Estimated by a model fitted to DFT

- diamond cubic Si, nearest-neighbour pair of Se at a site normally held by Si and an interstitial Co atom: ML-estimated HSE06 charge-neutral pair binding energy 0.63 eV
- 2H-WSe2, Hf on W's site next to O on Se's site: surrogate HSE06 binding energy with pair and constituents neutral 0.6 eV